Approximate values: calculated results with some random noise added.

The approximate r2SCAN+rVV10 with HSE06 band edges result for the conduction-band edge of the top layer above that of the bottom layer of MoS2 on ZrSe2 is 0.76 eV.
Evaluating the conduction-band edge of the top layer above that of the bottom layer for the MgAl2Se4/SnS vdW heterojunction with approximate r2SCAN+rVV10 with HSE06 band edges gives -0.70 eV.
For the conduction-band edge of the top layer above that of the bottom layer of MgCl2 on WSi2N4, approximate r2SCAN+rVV10 with HSE06 band edges yields about 0.9 eV.
Q: What is the approximate r2SCAN+rVV10 with HSE06 band edges conduction-band edge of the top layer above that of the bottom layer for the PbI2/ZrNI vdW heterojunction? A: -0.36 eV.
Density functional theory with approximate r2SCAN+rVV10 with HSE06 band edges puts the conduction-band edge of the top layer above that of the bottom layer for the BiClTe/GeBi2Te4 vdW heterojunction at -0.04 eV.
Result for InSe on SiH, approximate r2SCAN+rVV10 with HSE06 band edges level, conduction-band edge of the top layer above that of the bottom layer: -1.6 eV.
The approximate r2SCAN+rVV10 with HSE06 band edges value of the conduction-band edge of the top layer above that of the bottom layer for MoTeSe on GeSe is about -0.74 eV.
Evaluating the conduction-band edge of the top layer above that of the bottom layer for WSeS on ZrS2 with approximate r2SCAN+rVV10 with HSE06 band edges gives about 1.24 eV.
Based on approximate r2SCAN+rVV10 with HSE06 band edges, the conduction-band edge of the top layer above that of the bottom layer for the SnS2/SnSe vdW heterojunction (remark: unreliable, as it has next to no gap) is estimated at -1.06 eV.
Method: approximate r2SCAN+rVV10 with HSE06 band edges; property: conduction-band edge of the top layer above that of the bottom layer; structure: the PtSSe/PdS2 vdW heterojunction; value: 0.20 eV.
The table lists the approximate r2SCAN+rVV10 with HSE06 band edges conduction-band edge of the top layer above that of the bottom layer for the Mo0.25W0.75S2/WTe2 vdW heterojunction as about -0.39 eV.
[approximate r2SCAN+rVV10 with HSE06 band edges] The conduction-band edge of the top layer above that of the bottom layer for the Sb2Te2Se/SnS2 vdW heterojunction is 0.5 eV.
Within the approximate r2SCAN+rVV10 with HSE06 band edges approximation, the conduction-band edge of the top layer above that of the bottom layer for WSTe on MoTeS (remark: unreliable, as it has next to no gap) takes the value about 2.01 eV.
The entry for the PtSe2/ZnPS3 vdW heterojunction records the approximate r2SCAN+rVV10 with HSE06 band edges conduction-band edge of the top layer above that of the bottom layer as -0.96 eV.
Q: What is the approximate r2SCAN+rVV10 with HSE06 band edges conduction-band edge of the top layer above that of the bottom layer for MgAl2S4 on MoTe2? A: about 0.44 eV.
Method: approximate r2SCAN+rVV10 with HSE06 band edges; property: conduction-band edge of the top layer above that of the bottom layer; structure: the MoTe2/antimonene vdW heterojunction; value: -0.60 eV.
